Neural-network predictions

Formula  Symmetry  Functional  550 nm reflectance [%]
Fe5Ni5P14  I4mm  ML-r²SCAN  47